Q: What does ML-r²SCAN give for a neutral vacancy on the oxygen sublattice in CaRu$_3$O$_6$ (Immm, #71) (O-rich conditions)?
A: The defect formation energy is 3.53 eV.